Q: What does ML-DFT-r2SCAN give for ZnPdSr₃ (P2₁/m)?
A: The dip position in the reflection spectrum is 428 nm.

Task: estimate the ML-DFT-r2SCAN result for Cu₂Ni₃Y (P6/mmm).
Answer: dip position in the reflection spectrum 452 nm

Task: estimate the ML-DFT-r2SCAN result for CuBaP₂ (Fmm2).
Answer: dip position in the reflection spectrum 524 nm

Q: What does ML-DFT-r2SCAN give for La2Al3Cr4Se12 (R3m)?
A: The dip position in the reflection spectrum is 578 nm.

Q: What does ML-DFT-r2SCAN give for Ga2AgAl9 (P4/mmm)?
A: The dip position in the reflection spectrum is 638 nm.

Q: What does ML-DFT-r2SCAN give for VMnCr (I4mm)?
A: The dip position in the reflection spectrum is 500 nm.

Q: What does ML-DFT-r2SCAN give for AgInYCa (P4mm)?
A: The dip position in the reflection spectrum is 536 nm.

Task: estimate the ML-DFT-r2SCAN result for CaLaInBSbPd (Aea2).
Answer: dip position in the reflection spectrum 520 nm